Estimated by a model fitted to DFT

A zinc–tellurium defect pair (Zn_C–Te_C) in 4H-silicon carbide [P63mc] was studied in estimated DFT-HSE06 (remark: shallow levels aren't counted), where its (+/0) CTL above the VBM equals 1.15 eV.